Q: What does ML-r2SCAN+rVV10 give for the (11-20) surface of Cs3K5Rb2Pd5F30 in P3m1?
A: The ionization energy is 7.73 eV.

Q: What does ML-DFT (r2SCAN) give for CdMg30O32Zn in P4/mmm, #123 (remark: without LO-TO splitting)?
A: The top optical phonon is 642 cm-1.